Machine-learning estimates for possibly hypothetical materials (not calculations):

We ran ML-r2SCAN+rVV10 on KCdAsCl6 (space group P312) and found that its hole mass is 12 m_e.
We ran ML-r2SCAN on lead copper fluoride (Pb2Cu2F7) (space group P-1) and found that its hole mass is 13 m_e.